# Output of a DFT surrogate for real and hypothetical materials (not calculations)

Crystal, Method, Remark, Static dielectric constant
amorphous tantalum tungsten oxide (W/(Ta+W) = 0.11), ML-r2SCAN meta-GGA, a learned potential made the glass, 18.6
a-MgTaTiOx (Mg:Ta:Ti = 47:39:14), ML-r2SCAN meta-GGA, a learned potential made the glass, 16.8
amorphous aluminum tantalum oxide (Ta/(Al+Ta) = 0.2), ML-r2SCAN meta-GGA, a learned potential made the glass, 10.5
a-BaMgYOx (Ba:Mg:Y = 63:21:16), ML-r2SCAN meta-GGA, a learned potential made the glass, 17.0
a-Ga-O-N (N/(N+O) = 0.48), ML-r2SCAN meta-GGA, a learned potential made the glass, 12.5
a-AlGeOx (Al:Ge = 55:45), ML-r2SCAN meta-GGA, a learned potential made the glass, 8.5
amorphous Ca54W21Sb14Sn11 oxide, ML-r2SCAN meta-GGA, a learned potential made the glass, 13.2
amorphous Ba43Ti29Fe28 oxide, ML-r2SCAN meta-GGA, a learned potential made the glass, 14.6
amorphous Al79Hf17Ta4 oxide, ML-r2SCAN meta-GGA, a learned potential made the glass, 10.8
"a-In–Si–Se (19 at.% In, 12 at.% Si and 69 at.% Se)", ML-r2SCAN meta-GGA, a learned potential made the glass, 11.7
amorphous Si56Zr28S16 oxide, ML-r2SCAN meta-GGA, a learned potential made the glass, 6.64
"a-Al-B-Si-O-N (cation ratio Al:B:Si = 41:36:23, N/(N+O) = 0.49)", ML-r2SCAN meta-GGA, a learned potential made the glass, 7.26
a-SnAlMgOx (Sn:Al:Mg = 59:27:14), ML-r2SCAN meta-GGA, a learned potential made the glass, 12.8
amorphous C49Si27H24 at 2.339 g/cm³, ML-r2SCAN meta-GGA, a learned potential made the glass, 9.0
amorphous Hf67Si20Ge13 oxynitride with 18% N, ML-r2SCAN meta-GGA, a learned potential made the glass, 15.3
amorphous Al46Y43Hf11 oxide, ML-r2SCAN meta-GGA, a learned potential made the glass, 14.3
"amorphous tin zinc tungsten oxide (Zn/(Sn+Zn+W) = 0.16, W/(Sn+Zn+W) = 0.08)", ML-r2SCAN meta-GGA, a learned potential made the glass, 14.9
amorphous Ge22As14Te64, ML-r2SCAN meta-GGA, a learned potential made the glass, 24.2
amorphous In43Nb34Ga23 oxide, ML-r2SCAN meta-GGA, a learned potential made the glass, 17.1
a-SbSe (atomic ratio Sb:Se = 70:30), ML-r2SCAN meta-GGA, a learned potential made the glass, 41.8
amorphous silicon bismuth oxide (Bi/(Si+Bi) = 0.15), ML-r2SCAN meta-GGA, a learned potential made the glass, 5.33
"a-Ga–Se–S (25 at.% Ga, 11 at.% Se and 64 at.% S)", ML-r2SCAN meta-GGA, a learned potential made the glass, 8.5
"a-La-Al-Hf-O-N (cation ratio La:Al:Hf = 41:31:28, N/(N+O) = 0.3)", ML-r2SCAN meta-GGA, a learned potential made the glass, 20.1
amorphous Al41Hf40Ta19 oxide, ML-r2SCAN meta-GGA, a learned potential made the glass, 14.8
"a-Hf-Lu-O-N (cation ratio Hf:Lu = 66:34, N/(N+O) = 0.32)", ML-r2SCAN meta-GGA, a learned potential made the glass, 20.9
"a-Ga–Ge–Te (20 at.% Ga, 45 at.% Ge and 35 at.% Te)", ML-r2SCAN meta-GGA, a learned potential made the glass, 20.9
"a-Mo–Ga–Si–C (25 at.% Mo, 15 at.% Ga, 54 at.% Si and 6 at.% C, 2.808 g/cm3)", ML-r2SCAN meta-GGA, a learned potential made the glass, 19.6
a-SnSiZnInOx (Sn:Si:Zn:In = 61:29:6:4), ML-r2SCAN meta-GGA, a learned potential made the glass, 11.1
a-HfYAlOx (Hf:Y:Al = 41:34:25), ML-r2SCAN meta-GGA, a learned potential made the glass, 16.8
a-ZrPYOx (Zr:P:Y = 61:26:13), ML-r2SCAN meta-GGA, a learned potential made the glass, 15.9
a-InZnTiOx (In:Zn:Ti = 54:36:10), ML-r2SCAN meta-GGA, a learned potential made the glass, 16.5
amorphous B37Ti36Si27 oxide, ML-r2SCAN meta-GGA, a learned potential made the glass, 7.6